Output of a DFT surrogate for possibly hypothetical materials (not simulated directly).

[ML-r2SCAN+U] NaHgSn(PO4)3 [R3c]: effective mass of holes = 3.8 m₀
[ML-r2SCAN+U] Ga4Mo2O9 [P-3c1]: effective mass of holes = 6.0 m₀
[ML-r2SCAN+U] Li2CrVO4 [P4/mmm]: effective mass of holes = 4.0 m₀
[ML-r2SCAN+U] SrMn3(P2O7)2 [P2_1/c]: effective mass of holes = 19.5 m₀
[ML-r2SCAN+rVV10] Cs8Mg4Zn5GeAs10 [Pnma]: effective mass of holes = 1.20 m₀
[ML-DFT-r2SCAN] Ca3MgZr6Cd2O18 [P-1]: effective mass of holes = 5.9 m₀
[ML-r2SCAN+rVV10] C20H14Cl6La3N4 [P-1]: effective mass of holes = 7.3 m₀
[ML-DFT-r2SCAN] barium orthoplumbate (Ba2PbO4) [I4/mmm]: effective mass of holes = 1.65 m₀
[ML-r2SCAN+U] Sr2NbFe3GeO10 [P-42m]: effective mass of holes = 10.1 m₀
[ML-DFT-r2SCAN] CaZn3F8 [Cm]: effective mass of holes = 4.0 m₀
[ML-DFT-r2SCAN] Ce3N4 [R-3m]: effective mass of holes = 1.36 m₀
[ML-DFT-r2SCAN] Be2Sn2AsP3 [C2]: effective mass of holes = 0.35 m₀
[ML-DFT-r2SCAN] CdBeS2 [P-4m2]: effective mass of holes = 0.77 m₀
[ML-DFT-r2SCAN] RbKMgF4 [Cmcm]: effective mass of holes = 5.9 m₀
[ML-r2SCAN+rVV10] C13H20BrNO4 [P-1]: effective mass of holes = 11.7 m₀
[ML-r2SCAN+U] Rb4Mg3MnF12 [Im-3m]: effective mass of holes = 18.4 m₀